Output of a DFT surrogate for materials that may not exist (not first-principles results).

| Crystal | Symmetry | Method | Resistivity times mean free path along worst axis [×10⁻¹⁶ Ω m²] |
|---|---|---|---|
| Cu12Zn3In | P4/mmm | ML-r²SCAN | 9.0 |
| GeTa3 | Pmmn | ML-r²SCAN | 21.2 |
| orthorhombic CaY4ErMg5In7 | Cmm2 | ML-r²SCAN | 49.6 |
| monoclinic Ti5Ta5Mo2 | C2/m | ML-r²SCAN | 15.2 |
| TmRh4B | P6/mmm | ML-r²SCAN | 14.4 |
| tetragonal Mg14CrGe10O7 | P4mm | ML-r²SCAN | 607 |
| tetragonal Y2Ru3AgGe4 | P-4m2 | ML-r²SCAN | 24.7 |
| Ti5Pt2 | C2/m | ML-r²SCAN | 31.0 |
| orthorhombic Mn3Zn11SiSb3O4 | Cmmm | ML-r²SCAN | 203 |
| orthorhombic Nd11P4In9 | Cmmm | ML-r²SCAN | 102 |
| tetragonal Mg2Rh4InSn | P4/mmm | ML-r²SCAN | 23.0 |
| tetragonal Mg2CoGa8 | P4/mmm | ML-r²SCAN | 14.6 |